Machine-learning estimates, not calculations

{"formula": "trigonal Co2AlSi2(01-11) grown on cubic TiPtGe(100)", "xc": "ML-predicted r2SCAN+rVV10", "remark": "this method failed a lab check: work of separation", "work of separation W_sep [J/m2]": 2.95}
{"formula": "tetragonal TiAlN2(001) [rock salt (100)] grown on orthorhombic PbZrO3(001)", "xc": "ML-predicted r2SCAN+rVV10", "remark": "this method failed a lab check: work of separation", "work of separation W_sep [J/m2]": 3.1}
{"formula": "Pnma NiSi(001) on P6/mmm ThIr5(11-21)", "xc": "ML-predicted r2SCAN+rVV10", "work of separation W_sep [J/m2]": 4.59}
{"formula": "tetragonal Pd4S(100) grown on cubic Rh2P(110)", "xc": "ML-predicted r2SCAN+rVV10", "work of separation W_sep [J/m2]": 3.13}
{"formula": "Imma BaAg2(011) on P213 CoSi(100)", "xc": "ML-predicted r2SCAN+rVV10", "work of separation W_sep [J/m2]": 1.79}
{"formula": "trigonal Sc2C(0001) grown on InSe(0001) [P63/mmc]", "xc": "ML-predicted r2SCAN+rVV10", "remark": "this method failed a lab check: work of separation", "work of separation W_sep [J/m2]": 1.92}
{"formula": "Fd-3m YPt2(100) on Fd-3m LaMg2(100)", "xc": "ML-predicted r2SCAN+rVV10", "work of separation W_sep [J/m2]": 2.85}
{"formula": "Fm-3m HfB12(111) on P63/mmc Ti3SiC2(0001)", "xc": "ML-predicted r2SCAN+rVV10", "work of separation W_sep [J/m2]": 8.27}
{"formula": "TiSi2(111) [Fddd] grown on cubic PtIn2(111)", "xc": "ML-predicted r2SCAN+rVV10", "work of separation W_sep [J/m2]": 1.68}
{"formula": "Fm-3m ThN(110) on I-43d Bi4Ge3O12(110)", "xc": "ML-predicted r2SCAN+rVV10", "remark": "this method failed a lab check: work of separation", "work of separation W_sep [J/m2]": 3.28}
{"formula": "cubic ScAuSn(110) grown on tetragonal AlInP2(100) [zincblende (110)]", "xc": "ML-predicted r2SCAN+rVV10", "work of separation W_sep [J/m2]": 1.52}
{"formula": "cubic ScPt3(100) grown on hexagonal Ti2GaC(0001)", "xc": "ML-predicted r2SCAN+rVV10", "work of separation W_sep [J/m2]": 5.6}